* SrCaW2O8 [I-4]: ML-HSE06 volume 14 Å³ per atom
* Cs12InGaSb6 [P6_3/mmc]: ML-r2SCAN+rVV10 volume 46 Å³ per atom
* Zr3Zn4As4 [P-4]: ML-r2SCAN volume 19 Å³ per atom
* CoPdSb [F-43m]: ML-r2SCAN volume 17 Å³ per atom